Surrogate-model predictions for materials that may not exist:

| Compound | Theory | Remark | n-SBH [eV] |
|---|---|---|---|
| AuAl2 (111)/ML arsenene | ML-r2SCAN+rVV10 with HSE06 band edges | this method failed a lab check | 0.64 |